Estimated by a model fitted to DFT

Compound; Theory; Remark; Result
Pt(001)/BaSO₄(100) interface; surrogate r2SCAN+rVV10; this method failed a lab check: a work of adhesion's change between two substrates; ideal work of separation (W_sep) 0.53 J/m^2
cubic Pd₁₃Te₃(111)/cubic InAs(111)A junction; surrogate r2SCAN+rVV10; this method failed a lab check: work of separation; separation work 2.44 J/m^2
hexagonal V₂AlC(0001)/cubic SrTl(111) junction; surrogate r2SCAN+rVV10; -; separation work 2.66 J/m^2
P63/mmc Ru(10-10) on P-3m1 SrZn2As2(10-11); surrogate r2SCAN+rVV10; this method failed a lab check: work of separation; separation work 2.28 J/m^2
cubic SrPd₂(100)/monoclinic Co₂Al₉(001) junction; surrogate r2SCAN+rVV10; -; separation work 3.07 J/m^2
R-3m AgInO2(01-12) on P42/mnm FeF2(110); surrogate r2SCAN+rVV10; -; separation work 1.42 J/m^2
scheelite-type CaZnF₄(001)/rhombohedral KBrO₃(11-20) junction; surrogate r2SCAN+rVV10; -; separation work 0.61 J/m^2
P6222 NbSi2(10-11) on C2/m Ta2Te3(20-1); surrogate r2SCAN+rVV10; -; separation work 0.82 J/m^2
tetragonal Ni₂B(211)/tetragonal CoPt(100) junction; surrogate r2SCAN+rVV10; -; separation work 4.2 J/m^2
hexagonal Zr₃Al₃C₅(0001)/fluorite CaF₂(111) junction; surrogate r2SCAN+rVV10; this method failed a lab check: work of separation; separation work 0.98 J/m^2
CsCl-type TlCl(100)/orthorhombic Ta₃N₅(110) junction; surrogate r2SCAN+rVV10; -; separation work 0.48 J/m^2
hexagonal Sr(10-10)/hexagonal Dy(10-10) junction; surrogate r2SCAN+rVV10; -; separation work 1.17 J/m^2
orthorhombic VB(010)/cubic Ti₂C(110) junction; surrogate r2SCAN+rVV10; -; separation work 4.99 J/m^2
hexagonal Ti₂InN(10-10)/body-centered tetragonal In(101) junction; surrogate r2SCAN+rVV10; -; separation work 1.37 J/m^2
cubic YZn(100)/orthorhombic Mo₂C(101) junction; surrogate r2SCAN+rVV10; -; separation work 3.83 J/m^2
K(110)/CoSi(001) interface; surrogate r2SCAN+rVV10; this method has passed no lab check, and failed one on pairs that react; ideal work of separation (W_sep) 1.27 J/m^2
wurtz-stannite Cu₂MgSiS₄(010)/orthorhombic CuSbS₂(001) junction; surrogate r2SCAN+rVV10; -; separation work 0.77 J/m^2
tetragonal BaO₂(001)/tetragonal BiOF(001) junction; surrogate r2SCAN+rVV10; -; separation work 0.82 J/m^2
orthorhombic AlGaN₂(100) [wurtzite (11-20)]/HfO₂(010) (Pbca) junction; surrogate r2SCAN+rVV10; -; separation work 4.82 J/m^2
orthorhombic NiGe(101)/tetragonal Cu₂CdGeSe₄(001) junction; surrogate r2SCAN+rVV10; this method failed a lab check: work of separation; separation work 1.17 J/m^2
AlB2-type ThNi₂(10-10)/rhombohedral Ti₂O₃(11-20) junction; surrogate r2SCAN+rVV10; -; separation work 2.37 J/m^2
Pm-3n W(100) on Pm-3m ScPd3(100); surrogate r2SCAN+rVV10; -; separation work 4.4 J/m^2
orthorhombic W₂C(101)/rhombohedral PtTe(0001) junction; surrogate r2SCAN+rVV10; -; separation work 2.28 J/m^2
tetragonal Hf₃Te₂(001)/β-Mo₂N(101) junction; surrogate r2SCAN+rVV10; -; separation work 1.76 J/m^2
β-YSF(0001)/cubic CsPbF₃(100) junction; surrogate r2SCAN+rVV10; -; separation work 0.69 J/m^2
Fm-3m CsF(100) on Fm-3m KCl(100); surrogate r2SCAN+rVV10; -; separation work 0.39 J/m^2
cubic Ir(111)/cubic Ba₂MgWO₆(100) junction; surrogate r2SCAN+rVV10; this method failed a lab check: work of separation; separation work 1.44 J/m^2
Hf(0001)/W-terminated W₂B(001) interface; surrogate r2SCAN+rVV10; this method has passed no lab check, and failed one on pairs that react; ideal work of separation (W_sep) 5.18 J/m^2
cubic Ir(111)/tetragonal Zr₂Si(101) junction; surrogate r2SCAN+rVV10; -; separation work 4.9 J/m^2
tetragonal Zr₅Te₄(110)/rhombohedral InF₃(01-12) junction; surrogate r2SCAN+rVV10; this method failed a lab check: work of separation; separation work 1.05 J/m^2
Ima2 Sr2In2O5(100) on R3m GeTe(11-20); surrogate r2SCAN+rVV10; -; separation work 1.77 J/m^2
tetragonal Ta₂B(211)/CrB-type TaB(001) junction; surrogate r2SCAN+rVV10; -; separation work 5.41 J/m^2